# Machine-learning estimates for possibly hypothetical materials (not first-principles results)

When Ag2PuO4 (space group P2/m) is calculated with ML-DFT (r2SCAN), the highest polar longitudinal optical phonon frequency is 713 cm⁻¹.
We ran ML-DFT (r2SCAN) on monoclinic ordered Sr₀.₇₅Ca₀.₂₅B₂O₄ (space group P2, No. 3) and found that its highest polar longitudinal optical phonon frequency is 1561 cm⁻¹.
When cubic Na₁₀CaSn₁₂ (space group I-43m, No. 217) is calculated with ML-DFT (r2SCAN), the highest polar longitudinal optical phonon frequency is 192 cm⁻¹.
When cubic Li₆GeWSe₈ (space group F-43m, No. 216) is calculated with ML-DFT (r2SCAN), the highest polar longitudinal optical phonon frequency is 392 cm⁻¹.
We ran ML-r2SCAN+rVV10 and r2SCAN on orthorhombic ordered Ba₀.₅Ca₀.₅S (space group Pnma, No. 62) and found that its highest polar longitudinal optical phonon frequency is 337 cm⁻¹.
When rhombohedral ScAl₂CON (space group R-3m, No. 166) is calculated with ML-DFT (r2SCAN), the highest polar longitudinal optical phonon frequency is 879 cm⁻¹.
When tetragonal ordered Hg₀.₇₅Mg₀.₂₅S (space group I-42m, No. 121) is calculated with ML-DFT (r2SCAN), the highest polar longitudinal optical phonon frequency is 345 cm⁻¹.
We ran ML-DFT (r2SCAN) on trigonal CeMgCuP₂ (space group P3m1, No. 156) and found that its highest polar longitudinal optical phonon frequency is 368 cm⁻¹.
We ran ML-DFT (r2SCAN) on pyrochlore La₂Zr₂O₇ and found that its highest polar longitudinal optical phonon frequency is 681 cm⁻¹.
When monoclinic Sr₂V₂O₇ (space group C2/m, No. 12) is calculated with ML-DFT (r2SCAN), the highest polar longitudinal optical phonon frequency is 1001 cm⁻¹.
We ran ML-r2SCAN+rVV10 and r2SCAN on Cs3As2Cl9 (space group P-3m1) and found that its highest polar longitudinal optical phonon frequency is 313 cm⁻¹.
When cubic Tl₃NbS₄ (space group I-43m, No. 217) is calculated with ML-r2SCAN+rVV10 and r2SCAN, the highest polar longitudinal optical phonon frequency is 435 cm⁻¹.
We ran ML-r2SCAN+U and HSE06 on monoclinic NiCoP₂O₇ (space group C2, No. 5) and found that its highest polar longitudinal optical phonon frequency is 1252 cm⁻¹.
We ran ML-r2SCAN+rVV10 and r2SCAN on monoclinic TiTa₂O₇ (space group P2₁/c, No. 14) and found that its highest polar longitudinal optical phonon frequency is 920 cm⁻¹.
When rhombohedral Ba₃Al₄O₉ (space group R3, No. 146) is calculated with ML-DFT (r2SCAN), the highest polar longitudinal optical phonon frequency is 911 cm⁻¹.
When monoclinic SrAcMgF₇ (space group C2/c, No. 15) is calculated with ML-DFT (r2SCAN), the highest polar longitudinal optical phonon frequency is 532 cm⁻¹.
When monoclinic CoH₂₇C₂₀N₁₉ (space group C2, No. 5) is calculated with ML-r2SCAN+rVV10 and r2SCAN, the highest polar longitudinal optical phonon frequency is 3523 cm⁻¹.
We ran ML-r2SCAN and r2SCAN+rVV10 on orthorhombic C₄H₄CuF₄N₂PO (space group Cmce, No. 64) and found that its highest polar longitudinal optical phonon frequency is 3320 cm⁻¹.
When KTlY2Hg2Te6 (space group Pmmn) is calculated with ML-r2SCAN and r2SCAN+rVV10, the highest polar longitudinal optical phonon frequency is 190 cm⁻¹.
When monoclinic Ca(H₂PO₂)₂ (space group C2/c, No. 15) is calculated with ML-r2SCAN and r2SCAN+rVV10, the highest polar longitudinal optical phonon frequency is 2445 cm⁻¹.
We ran ML-DFT (r2SCAN) on trigonal Mg₅As₄O₁₅ (space group P-3c1, No. 165) and found that its highest polar longitudinal optical phonon frequency is 921 cm⁻¹.
We ran ML-r2SCAN+rVV10 and r2SCAN on triclinic ZnSnSiO₅ (space group P1, No. 1) and found that its highest polar longitudinal optical phonon frequency is 1078 cm⁻¹.
When hexagonal SrZnOTe (space group P6₃mc, No. 186) is calculated with ML-r2SCAN+rVV10 and r2SCAN, the highest polar longitudinal optical phonon frequency is 584 cm⁻¹.
We ran ML-r2SCAN and r2SCAN+rVV10 on monoclinic H₂Sb₂Te₃S (space group C2, No. 5) and found that its highest polar longitudinal optical phonon frequency is 2149 cm⁻¹.
When hexagonal BaMgOTe (space group P6₃mc, No. 186) is calculated with ML-r2SCAN+rVV10 and r2SCAN, the highest polar longitudinal optical phonon frequency is 610 cm⁻¹.
We ran ML-r2SCAN and r2SCAN+rVV10 on triclinic K₂Na₄HfSeS₈ (space group P-1, No. 2) and found that its highest polar longitudinal optical phonon frequency is 403 cm⁻¹.
We ran ML-r2SCAN+rVV10 and r2SCAN on rhombohedral La₃BiSe₃ (space group R3c, No. 161) and found that its highest polar longitudinal optical phonon frequency is 186 cm⁻¹.
We ran ML-r2SCAN+rVV10 and r2SCAN on monoclinic ErBr₃ (space group C2/m, No. 12) and found that its highest polar longitudinal optical phonon frequency is 213 cm⁻¹.
We ran ML-r2SCAN+rVV10 and r2SCAN on rhombohedral BiScS₃ (space group R3m, No. 160) and found that its highest polar longitudinal optical phonon frequency is 360 cm⁻¹.
We ran ML-DFT (r2SCAN) on monoclinic V₃Ag₃Hg₄As₂O₁₅ (space group P2₁/c, No. 14) and found that its highest polar longitudinal optical phonon frequency is 964 cm⁻¹.
When tetragonal Zr₃GeO₈ (space group I-42m, No. 121) is calculated with ML-DFT (r2SCAN), the highest polar longitudinal optical phonon frequency is 803 cm⁻¹.
When orthorhombic Ga₃InO₇ (space group Cmcm, No. 63) is calculated with ML-DFT (r2SCAN), the highest polar longitudinal optical phonon frequency is 780 cm⁻¹.